Surrogate-model predictions

ML-HSE06 predicts that Cu on Si's site next to interstitial Cu in α-quartz SiO2 has a binding energy, neutral complex from neutral partners of 7.75 eV. surrogate r2SCAN gives Ta in interstitial configuration in the +5 charge state in GaAs (zinc-blende) a kinetic barrier to long-range diffusion of 2.43 eV. ML-predicted HSE06 predicts that the F_i-O_i complex in monoclinic Ga2O3 has a binding energy for F_i(-1) + O_i(-2) → F_i–O_i(-3) of 0.05 eV. ML-estimated HSE06 predicts that Ga on O's site next to Zr on Al's site in α-Al2O3 [R-3c] (remark: shallow levels aren't counted) has a ε(+6/+4) above the valence band maximum of 1.18 eV.